Estimated by a model fitted to DFT

Q: What does ML-predicted r2SCAN+rVV10 give for delafossite PtCoO2(11-20)/antifluorite K2Te(110) (remark: this method failed a lab check: work of separation)?
A: The work of separation is 0.92 J/m².

Task: estimate the ML-predicted r2SCAN+rVV10 result for tetragonal Ir3Si(001)/orthorhombic perovskite NaMgF3(010) (remark: this method failed a lab check: work of separation).
Answer: work of separation 0.83 J/m²

Q: What does ML-predicted r2SCAN+rVV10 give for Pnma ZrPtGe(101) on P63/mmc Ti2InN(0001)?
A: The work of separation is 4.41 J/m².

Task: estimate the ML-predicted r2SCAN+rVV10 result for P63mc ZnO(10-10) on I-42d CuBSe2(110).
Answer: work of separation 0.65 J/m²

Q: What does ML-predicted r2SCAN+rVV10 give for hexagonal TiB2(10-12)/tetragonal AcOCl(001) (remark: this method failed a lab check: work of separation)?
A: The work of separation is 0.74 J/m².

Task: estimate the ML-predicted r2SCAN+rVV10 result for cubic RhSi(100)/tetragonal ZnF2(101) (remark: this method failed a lab check: work of separation).
Answer: work of separation 0.65 J/m²

Task: estimate the ML-predicted r2SCAN+rVV10 result for monoclinic LaTaO4(100)/B2 TlCl(110).
Answer: work of separation 0.95 J/m²

Q: What does ML-predicted r2SCAN+rVV10 give for orthorhombic Pt2Ge3(001)/δ-TaNi3(001)?
A: The work of separation is 3.36 J/m².

Q: What does ML-predicted r2SCAN+rVV10 give for R-3c LaCuO3(01-12) on Fm-3m LuS(100)?
A: The work of separation is 6.56 J/m².

Q: What does ML-predicted r2SCAN+rVV10 give for cubic Ca(111)/tetragonal MoO2(100)?
A: The work of separation is 2.94 J/m².

Task: estimate the ML-predicted r2SCAN+rVV10 result for P63/mmc Ti2AlC(0001) on Fm-3m Cu(110).
Answer: work of separation 4.08 J/m²

Task: estimate the ML-predicted r2SCAN+rVV10 result for C49 ZrSi2(021)/cubic ScAl3(110).
Answer: work of separation 2.52 J/m²

Task: estimate the ML-predicted r2SCAN+rVV10 result for tetragonal MoSi2(110)/orthorhombic In4Se3(100) (remark: this method failed a lab check: work of separation).
Answer: work of separation 1.38 J/m²

Q: What does ML-predicted r2SCAN+rVV10 give for cubic YPd3(111)/trigonal PtSe2(0001)?
A: The work of separation is 1.52 J/m².

Task: estimate the ML-predicted r2SCAN+rVV10 result for β-Co(111)/orthorhombic TiGe2(001).
Answer: work of separation 3.83 J/m²

Q: What does ML-predicted r2SCAN+rVV10 give for marcasite-type NiSb2(010)/cubic MgAu(110)?
A: The work of separation is 1.3 J/m².

Q: What does ML-predicted r2SCAN+rVV10 give for tetragonal YSi2(001)/monoclinic Nb6C5(021)?
A: The work of separation is 2.53 J/m².

Q: What does ML-predicted r2SCAN+rVV10 give for hexagonal MoP(0001)/γ-Mg2GeO4(111) (remark: this method failed a lab check: work of separation)?
A: The work of separation is 3.27 J/m².

Task: estimate the ML-predicted r2SCAN+rVV10 result for rhombohedral ZnCO3(10-14)/rhombohedral NaInS2(10-11).
Answer: work of separation 0.43 J/m²

Q: What does ML-predicted r2SCAN+rVV10 give for P4/mmm TiAl(110) on C2/m TaAs2(10-1)?
A: The work of separation is 2.23 J/m².

Q: What does ML-predicted r2SCAN+rVV10 give for H-phase Ti2AlN(0001)/orthorhombic KCuO2(010) (remark: this method failed a lab check: work of separation)?
A: The work of separation is 0.52 J/m².

Task: estimate the ML-predicted r2SCAN+rVV10 result for tetragonal YB4(100)/cubic NdSe(100).
Answer: work of separation 1.75 J/m²

Q: What does ML-predicted r2SCAN+rVV10 give for tetragonal ZrAl3(101)/cubic BaMoO3(100)?
A: The work of separation is 2.33 J/m².

Task: estimate the ML-predicted r2SCAN+rVV10 result for tetragonal NbAs(101)/trigonal CaZn2P2(0001) (remark: this method failed a lab check: work of separation).
Answer: work of separation 1.22 J/m²

Task: estimate the ML-predicted r2SCAN+rVV10 result for wurtzite-derived Zn2PN3(100)/trigonal AlPO4(10-10).
Answer: work of separation 0.61 J/m²

Task: estimate the ML-predicted r2SCAN+rVV10 result for trigonal TiTe2(0001)/body-centered cubic Ta(110).
Answer: work of separation 1.96 J/m²

Task: estimate the ML-predicted r2SCAN+rVV10 result for cubic PtAl(110)/cubic YB6(110).
Answer: work of separation 3.15 J/m²

Task: estimate the ML-predicted r2SCAN+rVV10 result for sillenite-type Bi12GeO20(100)/sillenite-type Bi12SiO20(100).
Answer: work of separation 1.13 J/m²

Q: What does ML-predicted r2SCAN+rVV10 give for monoclinic Ni3Sn4(001)/PbFCl-type LaSF(001) (remark: this method failed a lab check: work of separation)?
A: The work of separation is 0.92 J/m².

Q: What does ML-predicted r2SCAN+rVV10 give for tetragonal SrGa4(112)/orthorhombic PtO2(110) (remark: this method failed a lab check: work of separation)?
A: The work of separation is 3.3 J/m².

Q: What does ML-predicted r2SCAN+rVV10 give for γ-Ni(110)/cubic Nb3Pt(111)?
A: The work of separation is 4.53 J/m².

Q: What does ML-predicted r2SCAN+rVV10 give for tetragonal CdSiAs2(101)/tetragonal PbTiO3(210)?
A: The work of separation is 0.53 J/m².